Surrogate-model predictions for known or invented materials (not calculations):

amorphous Al0.56Mg0.25Si0.19O1.47 | an ML model of a learned potential | density 2.75 g/cm³
amorphous Si54Ti35V11 oxide | an ML model of a learned potential | density 2.83 g/cm³
amorphous Ge0.45Si0.08Te0.25Se0.22 | an ML model of a learned potential | density 4.76 g/cm³
amorphous As0.14S0.86 | an ML model of a learned potential | density 2.30 g/cm³